These calculated values have been blurred a little, so none is exact

wurtzite ZnO, Si on interstitial sites, q = +4
functional: approximate HSE06
activation energy for migration (within the (0 0 1) plane): 2.49 eV

silicon, S on the Si site paired with a Si vacancy [0]
functional: approximate r2SCAN
remark: By r2SCAN's final energies the form with 2 unpaired electrons is 0.03 eV lower, but its own barrier failed a test; By HSE06's final energies the form with 2 unpaired electrons is 0.12 eV lower, but its own barrier failed a test
long-range migration barrier (in all three dimensions): 1.73 eV

wurtzite AlN, Li_Al-V_N pair
functional: approximate HSE06
+1/0 level, VBM-referenced: 1.78 eV

α-quartz GeO2 (P3121), O vacancy
functional: approximate HSE06
remark: at or just beyond a band edge in HSE06
0/-1 level relative to the VBM: 6.21 eV

HfZrO4 (Pc), complex of the Al-on-Zr substitution and one La atom in place of a host Zr atom at nearest-neighbour separation, an ordered alloy
functional: approximate HSE06
remark: the host may rearrange around Al_Zr–La_Zr(0)
energy of the 0/-2 transition above the valence band top: 1.19 eV

monoclinic ZrO2, nearest-neighbour pair of substitutional Ga on the Zr site and the Ti_Zr substitutional defect
functional: approximate HSE06
remark: the host may rearrange around Ga_Zr–Ti_Zr(+2); the host may rearrange around Ga_Zr(+2); the host may rearrange around Ti_Zr(+2)
binding energy at E_F = the host's own trapped hole's level: -0.14 eV

alpha-quartz SiO2 (P3221), Ge on the Si sublattice directly beside the O interstitial
functional: approximate HSE06
thermodynamic charge transition level (-1/-2) from the valence band: 4.29 eV

diamond, substitutional Be on the C sublattice paired with Si at a C site
functional: approximate HSE06
energy of the -1/-2 transition above the valence band top: 4.19 eV